CaV(PO4)2 (space group C2/m, #12)
functional: ML-r²SCAN+U+rVV10
formation enthalpy: -2.75 eV per atom